Calculated results with some random noise added

With approximate HSE06, we obtain for N on O's site next to interstitial H in monoclinic ZrO2 (remark: N_O–H_i(+6) may not be converged; N_O–H_i(+5) may not be converged) a position of the +6/+5 level above the VBM of 1.37 eV.
Calculations on a vacancy on the C site next to a V_C vacancy in 4H-SiC with approximate HSE06 yield a thermodynamic charge transition level (0/-1) from the valence band of 3 eV.
Calculations on the V_Ge-H_i complex in zinc-blende SiGe (an ordered alloy) with approximate HSE06 (remark: v_Ge–H_i(0) can rearrange into a lower defect; v_Ge–H_i(-1) can rearrange into a lower defect) yield a 0/-1 thermodynamic level (from VBM) of 0.54 eV.
With approximate HSE06, we obtain for the W_In-H_i pair in bixbyite In2O3 [Ia-3] (remark: at or just beyond a band edge in HSE06) a ε(+3/+1) − E_V of 2.52 eV.